Machine-learning estimates, not calculations

Fm-3m Ni(110) on I4/mcm Fe2B(001) | estimated r²SCAN+rVV10 | ideal work of separation: 4.56 J m-2
film of Hf5Si3 (10-10) (P6_3/mcm) on Sb2S3 (100) (Pnma) | estimated r²SCAN+rVV10 (remark: this method failed a lab check: work of separation) | ideal work of separation: 2.85 J m-2
film of RuO2 (110) (P4_2/mnm) on CuInTe2 (001) (I-42d) | estimated r²SCAN+rVV10 (remark: this method failed a lab check: work of separation) | ideal work of separation: 1.15 J m-2
Pm-3m TbZn(100) on Fd-3m LaPt2(100) | estimated r²SCAN+rVV10 | ideal work of separation: 3.18 J m-2
film of TaAs (001) (I4_1md) on TaRu (101) (P4/mmm) | estimated r²SCAN+rVV10 | ideal work of separation: 4.79 J m-2
film of FePt (100) (P4/mmm) on Cu2CdSiTe4 (110) (I-42m) | estimated r²SCAN+rVV10 (remark: this method failed a lab check: work of separation) | ideal work of separation: 2.24 J m-2
film of Ir3Ge7 (110) (Im-3m) on Mo5Si3 (101) (I4/mcm) | estimated r²SCAN+rVV10 | ideal work of separation: 3.24 J m-2
film of Os (10-11) (P6_3/mmc) on Pd (100) (Fm-3m) | estimated r²SCAN+rVV10 | ideal work of separation: 5.07 J m-2
film of RuO2 (100) (P4_2/mnm) on CdSe (100) (F-43m) | estimated r²SCAN+rVV10 (remark: this method failed a lab check: work of separation) | ideal work of separation: 0.52 J m-2
film of Ti3SiC2 (0001) (P6_3/mmc) on Na2Se (111) (Fm-3m) | estimated r²SCAN+rVV10 (remark: this method failed a lab check: work of separation) | ideal work of separation: 0.94 J m-2
Al3Sc (111) bonded to BaF2 (110) | estimated r²SCAN+rVV10 (remark: this method failed a lab check: a work of adhesion's change between two substrates) | ideal work of separation: 0.57 J m-2
film of Cu (100) (Fm-3m) on Nb5Te4 (100) (I4/m) | estimated r²SCAN+rVV10 | ideal work of separation: 0.93 J m-2
film of NdOCl (001) (P4/nmm) on TiCoSb (110) (F-43m) | estimated r²SCAN+rVV10 | ideal work of separation: 0.63 J m-2
film of Ni2In3 (10-10) (P-3m1) on PdCoO2 (0001) (R-3m) | estimated r²SCAN+rVV10 | ideal work of separation: 3.72 J m-2
film of ScRh3 (111) (Pm-3m) on LaSn3 (110) (Pm-3m) | estimated r²SCAN+rVV10 | ideal work of separation: 2.81 J m-2
film of Ta5Si3 (101) (I4/mcm) on TaSb2 (001) (C2/m) | estimated r²SCAN+rVV10 | ideal work of separation: 4.09 J m-2